# Machine-learning estimates for possibly hypothetical materials

Task: estimate the ML-r²SCAN+rVV10 result for Cd5Te2MoS5 (No. 44).
Answer: ε(0) 10.9